Properties predicted by machine learning

Formula & Symmetry & Functional & Density-of-states mass m$_{d}$* for holes [m0] \\
\hline
orthorhombic PbZnSe$_{2}$O$_{6}$ & Pnma, orthorhombic & ML-r2SCAN+U & 4.4 \\
Fr2P3NF22 & P-1 & ML-r²SCAN & 27.2 \\
YAlTe2Cl2 & P2/c & ML-r2SCAN+rVV10 & 1.56 \\
ZrO(SO4) & C2/c & ML-r²SCAN & 8.5 \\
O26F38N2 & P-1 & ML-r2SCAN+rVV10 & 18.1 \\
orthorhombic Zn$_{2}$Hg$_{2}$BaS$_{5}$ & P222$_{1}$, orthorhombic & ML-r2SCAN+rVV10 & 1.82 \\
tetragonal Fe$_{2}$LaS$_{4}$F & P4/mmm, tetragonal & ML-r²SCAN & 2.58 \\
ZnPdGa2Te5 & Pnc2 & ML-r2SCAN+rVV10 & 1.29 \\